Q: What does ML-r2SCAN+rVV10 give for the ML α-In₂Se₃ (tetrahedral In down)/Hf(0001) interface?
A: The unrelaxed separation energy per unit area is 5.6 J/m^2.

Task: estimate the ML-r2SCAN+rVV10 result for the ML ZrSe₂/As(0001) interface.
Answer: unrelaxed separation energy per unit area 0.3 J/m^2

Task: estimate the ML-r2SCAN+rVV10 result for the ML SnO/Pd(111) interface.
Answer: unrelaxed separation energy per unit area 2.3 J/m^2

Task: estimate the ML-r2SCAN+rVV10 result for the ML SnSe₂/Pt(100) interface.
Answer: unrelaxed separation energy per unit area 3.2 J/m^2

Task: estimate the ML-r2SCAN+rVV10 result for the ML phosphorene/CoSi₂(111) interface.
Answer: unrelaxed separation energy per unit area 1.3 J/m^2

Task: estimate the ML-r2SCAN+rVV10 result for the ML BiOBr/Sb(011̄2) interface.
Answer: unrelaxed separation energy per unit area 0.3 J/m^2

Task: estimate the ML-r2SCAN+rVV10 result for the ML ZrS₂/TiSe₂ interface.
Answer: unrelaxed separation energy per unit area 0.3 J/m^2

Task: estimate the ML-r2SCAN+rVV10 result for the ML ZrS₃/AuAl₂(111) interface.
Answer: unrelaxed separation energy per unit area 1.8 J/m^2

Task: estimate the ML-r2SCAN+rVV10 result for monolayer TiS3 on IrTe2.
Answer: unrelaxed separation energy per unit area 0.3 J/m^2

Q: What does ML-r2SCAN+rVV10 give for the ML SnS/RhTe₂ interface?
A: The unrelaxed separation energy per unit area is 0.4 J/m^2.

Task: estimate the ML-r2SCAN+rVV10 result for the ML GaTe/HfTe₂ interface.
Answer: unrelaxed separation energy per unit area 0.2 J/m^2

Task: estimate the ML-r2SCAN+rVV10 result for monolayer ZrS2 on TiN(110).
Answer: unrelaxed separation energy per unit area 1.7 J/m^2

Task: estimate the ML-r2SCAN+rVV10 result for the ML α-In₂Se₃ (tetrahedral In down)/Ir(111) interface.
Answer: unrelaxed separation energy per unit area 0.9 J/m^2

Q: What does ML-r2SCAN+rVV10 give for monolayer WSSe (Se side down) on HfSiS?
A: The unrelaxed separation energy per unit area is 0.3 J/m^2.

Task: estimate the ML-r2SCAN+rVV10 result for monolayer WS2 on ZrSiTe.
Answer: unrelaxed separation energy per unit area 0.3 J/m^2

Task: estimate the ML-r2SCAN+rVV10 result for the ML SnSe/Td-WTe₂ interface.
Answer: unrelaxed separation energy per unit area 0.4 J/m^2

Task: estimate the ML-r2SCAN+rVV10 result for the ML HfSe₂/Ta₂Se interface.
Answer: unrelaxed separation energy per unit area 0.4 J/m^2

Q: What does ML-r2SCAN+rVV10 give for the ML h-BN/Ni(111) interface?
A: The unrelaxed separation energy per unit area is 0.8 J/m^2.

Task: estimate the ML-r2SCAN+rVV10 result for the ML GaTe/Cd(0001) interface.
Answer: unrelaxed separation energy per unit area 0.3 J/m^2

Task: estimate the ML-r2SCAN+rVV10 result for monolayer WSSe (S side down) on Zn(0001).
Answer: unrelaxed separation energy per unit area 0.4 J/m^2

Task: estimate the ML-r2SCAN+rVV10 result for monolayer InSe on Ag(111).
Answer: unrelaxed separation energy per unit area 0.6 J/m^2

Task: estimate the ML-r2SCAN+rVV10 result for the ML WSi₂N₄/V(100) interface.
Answer: unrelaxed separation energy per unit area 1.2 J/m^2

Task: estimate the ML-r2SCAN+rVV10 result for the ML PdS₂/VTe₂ interface.
Answer: unrelaxed separation energy per unit area 0.3 J/m^2

Q: What does ML-r2SCAN+rVV10 give for the ML PtS₂/AuIn₂(111) interface?
A: The unrelaxed separation energy per unit area is 0.6 J/m^2.